Estimated by a model fitted to DFT

compound; theory; remark; work of separation [J/m²]
HoTe(100)/NdGa2(0001) stack; ML-estimated r2SCAN+rVV10; -; 1.58
Pd3B(001)/Ba3SnO(100) stack; ML-estimated r2SCAN+rVV10; -; 2.14
Fm-3m PtSn2(111) on Fm-3m PrH2(111); ML-estimated r2SCAN+rVV10; -; 1.26
Be(0001)/monoclinic Al2O3(100) stack; ML-estimated r2SCAN+rVV10; this method failed a lab check: work of separation; 0.38
TiS2(0001)/cubic GeTe(100) stack; ML-estimated r2SCAN+rVV10; -; 0.41
TbHg(110)/Ta2N(0001) stack; ML-estimated r2SCAN+rVV10; -; 3.44
FeSi(100)/AlN(0001)A stack; ML-estimated r2SCAN+rVV10; -; 2.6
rhombohedral Al2O3(01-12)/AlAsO4(01-12) stack; ML-estimated r2SCAN+rVV10; -; 1.73
P63/mmc Be(0001) on Pm-3m Ti3InN(110); ML-estimated r2SCAN+rVV10; -; 3.57
ZrNi3(10-10)/Lu(10-10) stack; ML-estimated r2SCAN+rVV10; -; 4.17
Ti2GaN(0001)/Cu(110) stack; ML-estimated r2SCAN+rVV10; -; 4.19
Pt3Ge(211)/NdHg(111) stack; ML-estimated r2SCAN+rVV10; -; 3.44
CoSi2(110)/Cu2CdSnTe4(001) stack; ML-estimated r2SCAN+rVV10; this method failed a lab check: work of separation; 1.19
YPt2(110)/Pd4S(100) stack; ML-estimated r2SCAN+rVV10; -; 3.18
P4mm BaTiO3(100) on P4/mmm K2PdCl4(111); ML-estimated r2SCAN+rVV10; -; 0.37
TiIr3(100)/ZrRh3(100) stack; ML-estimated r2SCAN+rVV10; -; 6.6